Estimated by a model fitted to DFT

θ-Al2O3, W_i diffusion, q = +3
functional: estimated HSE
migration barrier: 1.84 eV

ZrSiO4 [I41/amd], Ta migration by the interstitial mechanism, zircon-type, charge +3
functional: ML-predicted r²SCAN
migration barrier: 0.63 eV

MgO [Fm-3m], Ni migration by the interstitial mechanism, rock-salt, charge +1
functional: ML-r²SCAN
migration barrier: 0.28 eV

zinc-blende GaAs, W_i diffusion, q = 0
functional: ML-HSE
migration barrier: 1.31 eV

fluorite-type CaF2, Mo_i diffusion, q = +4
functional: ML-r²SCAN
migration barrier: 2.54 eV

rutile SnO2, Br_i diffusion, q = -1
functional: surrogate HSE
migration barrier: 0.49 eV

Ge [Fd-3m], Te migration by the vacancy mechanism, diamond-cubic, on Ge's site, paired with a vacancy of Ge, charge 0
functional: ML-predicted r²SCAN
migration barrier: 1.2 eV

bcc Ta, V_Ta-mediated Mg_Ta diffusion
functional: surrogate r²SCAN
migration barrier: 0.78 eV

YOF [R-3m], Na migration by the vacancy mechanism, rhombohedral, on Y's site, paired with a vacancy of Y, charge -5
functional: estimated r²SCAN
migration barrier: 2.72 eV

rutile GeO2, Br_i diffusion, q = +1
functional: estimated r²SCAN
migration barrier: 0.66 eV

zinc-blende InP, Au_i diffusion, q = +1
functional: estimated r²SCAN
migration barrier: 0.7 eV

SiC [F-43m], Zn migration by the interstitial mechanism, 3C, charge 0
functional: surrogate r²SCAN
migration barrier: 1.4 eV

anatase TiO2, interstitial vanadium diffusion, q = +3
functional: surrogate r²SCAN
migration barrier: 1.25 eV

wurtzite ZnO, Co_i diffusion, q = 0
functional: ML-r²SCAN
migration barrier: 0.51 eV

fluorite-type NiSi2, V_Ni-mediated Fe_Ni diffusion
functional: ML-predicted r²SCAN
migration barrier: 3.82 eV

zinc-blende BAs, Si_i diffusion, q = +2
functional: surrogate HSE
migration barrier: 1.63 eV

ordered zinc-blende In0.5Ga0.5As, Ru_i diffusion, q = 0
functional: estimated r²SCAN
migration barrier: 0.71 eV

diamond-cubic C, V_C-mediated Au_C diffusion, q = -1
functional: ML-predicted r²SCAN
migration barrier: 9.7 eV

zinc-blende AlAs, V_Al-mediated Zr_Al diffusion, q = -2
functional: ML-predicted r²SCAN
migration barrier: 1.95 eV

CdTe [F-43m], Zr migration by the interstitial mechanism, zinc-blende, charge +4
functional: estimated r²SCAN
migration barrier: 1.41 eV

TaN [P-6m2], Zr migration by the vacancy mechanism, WC-type, on N's site, paired with a vacancy of N
functional: ML-predicted r²SCAN
migration barrier: 4.68 eV

HfZrO4 [Pc], Cd migration by the interstitial mechanism, ordered ferroelectric, charge 0
functional: surrogate r²SCAN
migration barrier: 1.39 eV

ordered zinc-blende Si0.5Ge0.5, Ba_i diffusion, q = +2
functional: ML-predicted HSE
migration barrier: 1.53 eV

tetragonal ZrO2, Ar_i diffusion, q = 0
functional: ML-estimated r²SCAN
migration barrier: 1.17 eV

HfO2 [P21/c], Al migration by the interstitial mechanism, monoclinic, charge +1
functional: ML-predicted r²SCAN
migration barrier: 2.67 eV

zinc-blende ZnSe, In_i diffusion, q = +3
functional: ML-predicted r²SCAN
migration barrier: 1.28 eV

bixbyite In2O3, N_i diffusion, q = -3
functional: surrogate r²SCAN
migration barrier: 2.09 eV

zinc-blende GaSb, V_Ga-mediated Ba_Ga diffusion, q = -2
functional: estimated HSE
migration barrier: 2.25 eV

rhombohedral LiTaO3, Ag_i diffusion, q = 0
functional: ML-predicted r²SCAN
migration barrier: 1.17 eV

zircon-type HfSiO4, S_i diffusion, q = 0
functional: surrogate r²SCAN
migration barrier: 0.61 eV

Ga2O3 [C2/m], vanadium migration by the interstitial mechanism, β-phase, charge +5
functional: ML-r²SCAN
migration barrier: 1.14 eV

bixbyite Sc2O3, S_i diffusion, q = 0
functional: surrogate r²SCAN
migration barrier: 1.39 eV